## scheelite-structured PbWO$_{4}$(001)/Rh(001) interface
ML-r²SCAN+rVV10 results
remark: this method failed a lab check
equilibrium wetting angle θ$_{eq}$: 128 degrees

## Ca(111) on La2O3(0001) (A-type sesquioxide structure)
ML-r²SCAN+rVV10 results
remark: this method failed a lab check
equilibrium wetting angle θ$_{eq}$: 60 degrees

## Cr(110) on PtCoO2(11−20) (delafossite structure)
ML-r²SCAN+rVV10 results
remark: this method failed a lab check
equilibrium wetting angle θ$_{eq}$: 78 degrees

## antifluorite-structured Na$_{2}$O(111)/Pt(111) interface
ML-r²SCAN+rVV10 results
remark: this method failed a lab check
equilibrium wetting angle θ$_{eq}$: 128 degrees

## rock salt-structured KBr(110)/Pd(111) interface
ML-r²SCAN+rVV10 results
remark: this method failed a lab check
equilibrium wetting angle θ$_{eq}$: 130 degrees

## Sn-terminated orthorhombic perovskite-structured CaSnO$_{3}$(010)/Sr(111) interface
ML-r²SCAN+rVV10 results
remark: this method failed a lab check
equilibrium wetting angle θ$_{eq}$: 0 degrees

## MnP-structured IrSi(010)/Ag(001) interface
ML-r²SCAN+rVV10 results
remark: this method failed a lab check
equilibrium wetting angle θ$_{eq}$: 25 degrees

## Al-terminated 211 MAX-structured Ta$_{2}$AlC(0001)/Bi(0001) interface
ML-r²SCAN+rVV10 results
remark: this method failed a lab check
equilibrium wetting angle θ$_{eq}$: 0 degrees